A fitted model's guesses for possibly hypothetical materials.

Compound; Space group; System; Functional; Remark; Result
Zr₅TiRu₄(111); P4/mmm, #123; -; ML-r2SCAN; -; work function 3.77 eV
CaAlF₅; P2₁2₁2₁, #19; -; ML-HSE06; -; predicted bandgap energy 9.86 eV
Cs₄InH₂Bi; C2/c, #15; -; ML-HSE06; -; predicted bandgap energy 1.03 eV
SiGe(110)/YSe interface; -; -; ML-r2SCAN with HSE06 band edges; this method failed a lab check; electron Schottky barrier 0.93 eV
amorphous Ge₃₃Sb₆Se₃₈Te₂₃; -; -; ML-r2SCAN with HSE06's shift; "a learned potential made the glass; this method failed a lab check"; predicted Tauc bandgap Eg 0.89 eV
amorphous Zn58Ir18Si16Ge8 oxide; -; -; ML-r2SCAN+rVV10; a learned potential made the glass; elastic modulus 85 GPa
AgBiP₂S₆; I4̄m2, #119; -; ML-HSE06; -; predicted bandgap energy 2.26 eV
Sr₁₀O₄(BO₃)₃F₃; P1̄, #2; -; ML-r2SCAN; -; hole mass 8.4 m0
InGa₂Ge₃(100); Imm2, #44; -; ML-r2SCAN; -; work function 4.64 eV
CuSnO₃; R3̄c, #167; -; ML-r2SCAN+rVV10; -; hole mass 4.6 m0
InₓGa₁₋ₓSb (x = 0.5)–InₓAl₁₋ₓSb (x = 0.4375) heterointerface on InAs(001); -; -; ML-HSE06 + SOC; this method failed a lab check; valence band offset of In₀.₅Ga₀.₅Sb with respect to In₀.₄₃₇₅Al₀.₅₆₂₅Sb 0.27 eV
Ra₂Yb(BO₃)₂Cl(101̄); P2₁/m, #11; from the bulk band edges; ML-HSE06; -; E_vac − E_VBM 5.95 eV
GaN; P6₃mc, #186; Be(Ga); ML-r2SCAN; further charges may be stable; ε(0/−1) − Ev 0.36 eV
maslovite (BiPtTe); -; (100) slab; ML-RPBE; -; RPBE adsorption energy of H -0.03 eV
ScHfRhPd(211); F4̄3m, #216; -; ML-PBEsol; -; γ_surf 1.76 J m-2
Nb(110) deposited on zircon-type ZrSiO₄(101); -; -; ML-r2SCAN+rVV10; this method failed a lab check; ideal work of separation (W_sep) 1.81 J m-2
Fe2LaZn4Si4; Immm; Si and Zn on each other's sites, charge: 0; ML-r2SCAN; -; energy cost of swapping two nearby atoms 0.24 eV
Pnnm CaCl2(010) on R-3c AlF3(11-20); -; -; ML-r2SCAN+rVV10; this method failed a lab check; separation work 1.02 J m-2
ZrO₂(100) [P4₂/nmc] on top of Al₆Ge₅(101̄1) [R3̄c], fit 2; -; -; ML-r2SCAN+rVV10; this method failed a lab check; separation work 1.80 J m-2
Nb₃Te; I4̄2m, #121; Va(Nb)⁰, niobium-rich environment; ML-r2SCAN; -; formation energy 1.30 eV
C₂H₆P₂S₆; P2₁/c, #14; Sn(H); ML-r2SCAN+rVV10 with HSE06 band edges; further charges may be stable; ε(+1/0) − Ev 1.33 eV
HgIn4As4S; R3m; (11-23) surface; ML-r2SCAN+rVV10; -; γ_surf 0.73 J m-2
K₂CuF₃(001); Pnma, #62; from the bulk band edges; ML-r2SCAN+rVV10; -; E_vac − E_VBM 3.02 eV
ZnMn5Ti(PO4)6; P1; -; ML-r2SCAN+U; -; conduction-band effective mass 5.0 m0